At the ML-r²SCAN+rVV10 level, N9H9ClO3 (Cm) shows a universal anisotropy of 2.31.
According to ML-r²SCAN+rVV10 shifted to the HSE06 gap, Ba13Sn8Si6As22 (I-42m) has an ideal solar conversion efficiency of a 0.5 micron thick PV cell without phonon-assisted absorption of 25.3 %.
According to ML-r²SCAN, Sr₃AsBO₃ (#160) has a vibrational Helmholtz free energy at 298 K of 22 meV/atom.
At the ML-r²SCAN level, MnPt₄Ca (#12) shows a 700–1350 nm absorption cross section per volume of a sphere in water in the small-particle limit of 4.33 μm²/μm³.
According to ML-r²SCAN+U, Cs2RbFe6Ag3O12 (C2/c) has a largest site-resolved magnetic moment of 3.75 μ_B.
According to ML-r²SCAN, PbIr₂ScTb (#15) has an absorptive part of the interband relative permittivity at 1 eV of 29.7.
According to ML-r²SCAN, Ni₂CoFe₅ (#139) has a longitudinal acoustic velocity of 6.08 km s⁻¹.
At the ML-HSE06 level, Gd₂CaSe₄ (#12) shows a predicted band gap including spin-orbit coupling of 2.12 eV.